Estimates, from a fitted model

# ML-estimated temperature of fusion [K]; ML-estimated Debye θ [kelvins]; ML-estimated enthalpy of formation ΔH_f [eV/atom]; ML-estimated highest phonon frequency [cm⁻¹]; ML-estimated elastic modulus E [GPa]
Pt3Tb2Se2, 1757 210 -1.26 220 110
NI3, 306 100 0.35 790 14
Gd<sub>2</sub>Lu<sub>3</sub>Pt<sub>12</sub>, 2253 240 -1.02 220 190
Mg<sub>3</sub>Si, 1020 440 -0.14 300 78
HfSe, 2428 340 -1.28 210 200
TcAs<sub>3</sub>O<sub>8</sub>, 821 270 -1.41 940 47
DyCd (Pm-3m), 1448 210 -0.40 120 74
WO4, 667 230 -1.57 1100 55
K<sub>3</sub>AlO<sub>3</sub>, 1244 350 -2.32 710 51
In0.22Ge0.78, 620 250 0.04 220 70
Ni<sub>2</sub>RhPbF<sub>9</sub>, 1079 310 -2.12 610 79
IF, 352 140 -0.87 420 19
ScGaO<sub>3</sub> (Pnma), 2025 630 -3.08 690 250
CaSnC<sub>2</sub>F<sub>8</sub>, 472 210 -2.44 1100 21
RbP<sub>2</sub>, 892 190 -0.48 580 20
LuAu<sub>3</sub>F<sub>12</sub>, 629 170 -1.87 630 31
K<sub>2</sub>MgSn<sub>5</sub>O<sub>12</sub>, 1732 430 -2.08 820 140
Rb3Ru2Cl9, 712 160 -1.46 350 20
GaSn<sub>3</sub>, 495 190 -0.06 150 50
NaTe<sub>3</sub> (I4/mcm), 664 150 -0.39 170 24
InAgTe6As2, 718 150 -0.14 210 35
Cs5K2Be2F11, 894 200 -3.20 670 29
TbRb3Cl6, 1073 160 -2.42 260 20
Pm<sub>2</sub>Se<sub>3</sub>, 1986 250 -2.13 210 90
MnSbV, 1410 290 -0.23 270 110
Co<sub>19</sub>Ge<sub>12</sub>, 1321 410 -0.21 330 200
Dy<sub>26</sub>Pt<sub>8</sub>In<sub>9</sub>, 1575 190 -0.84 180 90
K3PrBr6, 914 150 -2.13 180 18
Rb2MgSi5O12, 1436 500 -3.04 1200 100
Zn<sub>0.25</sub>Sr<sub>0.75</sub>, 845 150 -0.09 120 17
Ba<sub>3</sub>Bi<sub>6</sub>PbS<sub>13</sub>, 1201 200 -0.88 290 54
Sr<sub>3</sub>Al<sub>2.4</sub>Ga<sub>1.6</sub>O<sub>9</sub>, 1939 430 -3.13 870 110